Estimates for ideal, clean interfaces

Within estimated r²SCAN+rVV10, a film of Yb3Si5(10-11) on Hf5Te4(100) is found to have a work of separation of 0.77 J/m².